# Predictions of a model fitted to DFT for real and hypothetical materials

| Formula | Symmetry | Case | Functional | Remark | Result |
|---|---|---|---|---|---|
| amorphous Ni60Hf22La18 oxide | - | - | ML-r2SCAN+rVV10 | a learned potential made the glass | elastic modulus 104 GPa |
| tetragonal Ag4Zn3 (110) surface | I4/mmm, #139 | - | ML-r2SCAN+rVV10 | - | γ_surf 1.22 J m-2 |
| melt-quenched amorphous Co-B-Hf (40 at.% B and 17 at.% Hf, balance Co) | - | - | ML-r2SCAN | a learned potential made the glass | ρ 9.76 g/cm^3 |
| melt-quenched amorphous S-As-Se-Ge (29 at.% As, 26 at.% Se and 10 at.% Ge, balance S) | - | - | ML-r2SCAN+D3 | a learned potential made the glass | estimated band gap excluding tail states 1.98 eV |
| junction between β-Al0.25In0.25Ga1.5O3 and β-Al1.5Ga0.5O3 (substrate: β-Al0.75In0.25GaO3(001)) | - | - | an ML model of a dielectric-dependent hybrid + SOC | this method failed a lab check | valence band offset (β-Al0.25In0.25Ga1.5O3 relative to β-Al1.5Ga0.5O3) 0.30 eV |
| Nb3Au2–GaN(000-1) interface | - | - | ML-r2SCAN | - | γ_int 1.02 J m-2 |
| rhombohedral K2Pb(CO3)2 | R-3c, #167 | - | ML-r2SCAN | - | electron effective mass m* 0.95 m0 |
| cubic K3Zr6Ge3IrO11 | Pn-3m, #224 | - | ML-r2SCAN | - | bulk modulus B0 142 GPa |
| orthorhombic Hg(OCs)F (001) surface | P212121, #19 | from the bulk band edges | ML-r2SCAN | - | E_vac − E_VBM 4.67 eV |
| tetragonal Ta3Cr7Ge2C6 | I-4m2, #119 | interchange of one C atom and one Cr atom, charge: 0 | ML-r2SCAN | - | total energy change on exchanging the positions of two nearby atoms 5.84 eV |
| trigonal SrGeTeO6(0001) grown on cubic RuS2(100) | - | - | ML-r2SCAN+rVV10 | this method failed a lab check | separation work 0.41 J m-2 |
| Sb3Y gate electrode on a-ZrO2, with 7 interfacial O atoms per nm² | - | - | ML-r2SCAN | a learned potential made the glass; this method failed a lab check | effective gate work function φm,eff 4.44 eV |
| Pd3Pb gate electrode on a-ZrO2 | - | - | ML-r2SCAN | a learned potential made the glass; this method failed a lab check | effective gate work function φm,eff 4.55 eV |
| rhombohedral MgAl2Se4(0001)/cubic Rb2PtCl6(100) | - | - | ML-r2SCAN+rVV10 with HSE06 band edges | - | valence band offset (MgAl2Se4 relative to Rb2PtCl6) 1.22 eV |
| B5CO4 | C2/m | - | ML-r2SCAN, quasi-harmonic to first order | - | r²SCAN orientation-averaged coefficient of linear thermal expansion at 300 K 3.3 ppm/°C |
| amorphous Zn46In31Ga23 oxide | - | - | ML-r2SCAN+rVV10 | a learned potential made the glass | ΔEf -1.73 eV/atom |
| Pm-3m FeNi3(110) on Pmn21 Cu2CdSiSe4(010) | - | - | ML-r2SCAN+rVV10 with HSE06 band edges | this method failed a lab check | electron Schottky barrier 0.65 eV |
| Fm-3m CaO(100) on Pnma GeS(100) | - | - | ML-r2SCAN+rVV10 | this method failed a lab check | separation work 0.63 J m-2 |
| monoclinic Cd3Te2Se | Cc, #9 | substitutional F impurity at the Te site (FTe) | ML-r2SCAN with HSE06 band edges | further charges may be stable | charge-state transition level (+1/0) referenced to the VBM 1.42 eV |
| ω-RuCu2Al7 | - | interchange of one Al atom and one Ru atom, charge: 0 | ML-r2SCAN | - | total energy change on exchanging the positions of two nearby atoms 2.13 eV |
| melt-quenched amorphous Te-As-Si-Sb (29 at.% As, 23 at.% Si and 13 at.% Sb, balance Te) | - | - | ML-r2SCAN+rVV10 | a learned potential made the glass | elastic modulus 25.3 GPa |
| junction between β-In0.5Ga1.5O3 and β-Al0.75Ga1.25O3 (substrate: β-Al0.5Ga1.5O3(010)) | - | - | an ML model of a dielectric-dependent hybrid + SOC | this method failed a lab check | conduction band offset (β-Al0.75Ga1.25O3 relative to β-In0.5Ga1.5O3) 1.35 eV |
| amorphous Sn55Sr34Si6Ga5 oxide | - | - | ML-r2SCAN | a learned potential made the glass | static relative permittivity εr 13.1 |
| cubic PtCu | Fd-3m, #227 | - | ML-r2SCAN | - | room-temperature resistivity 4.25 uOhm cm |
| Y3Co gate electrode on a-Al2O3 | - | - | ML-r2SCAN | a learned potential made the glass | unrelaxed Wad 3.55 J m-2 |
| tetragonal AlAsS4 | I-4, #82 | antisite S on the As sublattice (SAs) | ML-r2SCAN+rVV10 with HSE06 band edges | further charges may be stable | charge-state transition level (+1/0) referenced to the VBM 1.27 eV |
| orthorhombic K3BrF2 | Immm, #71 | - | ML-r2SCAN+rVV10 | - | electron effective mass m* 0.48 m0 |
| monoclinic TbSe2 | P21/c, #14 | - | ML-r2SCAN | - | bulk modulus B0 76 GPa |
| HgZn2Be3Te6 | Pmc21 | temperature: 300 | ML-r2SCAN | - | average lattice thermal conductivity κL at 300 K without isotope scattering (Boltzmann transport equation, r2SCAN) 4.3 W/m-K |
| melt-quenched amorphous titanium boron zirconium oxide (B/(Ti+B+Zr) = 0.35, Zr/(Ti+B+Zr) = 0.18) | - | - | ML-r2SCAN+rVV10 | a learned potential made the glass | elastic modulus 99 GPa |
| cubic LiBr(100) grown on orthorhombic Ca2Al2O5(010) | - | - | ML-r2SCAN+rVV10 | this method failed a lab check | separation work 0.93 J m-2 |
| monoclinic Fe2Ni3Pd2 (001) surface | C2/m, #12 | - | ML-r2SCAN | - | work function Φ 4.54 eV |